Crystal  Symmetry  Case  Functional  E_surf [J/m^2]
HgSn9Se18 (mercury tin selenide)  R-3m, No. 166  (11-20)-oriented surface  ML-r2SCAN+rVV10  0.4
SrPt3  C2/m  (60-1) surface  ML-r2SCAN meta-GGA  1.3
Au2V4CN (0001) surface  P-3m1, No. 164  -  ML-r2SCAN meta-GGA  1.1
La12MgGe5  Immm  (100) surface  ML-r2SCAN meta-GGA  0.8
KZnHSe3O10  C2/c  (10-1) surface  ML-r2SCAN+U  0.3
Ca2Cu7Si3 (calcium copper silicide)  P2/m, No. 10  (10-1)-oriented surface  ML-r2SCAN meta-GGA  1.2
Cu8Ti7SiO24  I4/m  (101) surface  ML-r2SCAN meta-GGA  1.2
H3AsP3 (301) surface  P4/mbm, No. 127  -  ML-r2SCAN+rVV10  0.2
Cs5Cu5O8(O2)2  C2/m  (11-1) surface  ML-r2SCAN+U  0.1
pyrochlore cadmium pyroantimonate (100) surface  -  -  ML-r2SCAN meta-GGA  1.8
Sb2MgO5  Pbca  (102) surface  ML-r2SCAN meta-GGA  0.8
Ti6PtC4 (titanium platinum carbide)  Cmcm, No. 63  (010)-oriented surface  ML-r2SCAN meta-GGA  2.3
Ba2CuGa7 intermetallic  P-4m2, No. 115  (112)-oriented surface  ML-r2SCAN meta-GGA  0.7
Sc3SeS2 (100) surface  Immm, No. 71  -  ML-r2SCAN+rVV10  0.7
Al4Ru3O12  P21/c  (101) surface  ML-r2SCAN+rVV10  1.9
Cu4Zr7S16 (copper zirconium sulfide)  R3m, No. 160  (10-11)-oriented surface  ML-r2SCAN meta-GGA  0.6
PbHf2O5  P-1  (101) surface  ML-r2SCAN meta-GGA  0.8
GaTiN3 (gallium titanium nitride)  R32, No. 155  (10-14)-oriented surface  ML-r2SCAN meta-GGA  0.9
CaBeF4 (calcium tetrafluoroberyllate)  Pnma, No. 62  (110)-oriented surface  ML-r2SCAN meta-GGA  0.6
Be2SiSe2Br4 (111) surface  Fdd2, No. 43  -  ML-r2SCAN meta-GGA  0.2
Sb2NiO6  P42/mnm  (101) surface  ML-r2SCAN+U+rVV10  1.8
Ti2HfGa  P63/mmc  (10-12) surface  ML-DFT (PBEsol)  2.1
skutterudite-type NiSb3 (211) surface  -  -  ML-r2SCAN+rVV10  0.8
Zn2B2Se (0001) surface  P-6m2, No. 187  -  ML-r2SCAN meta-GGA  0.2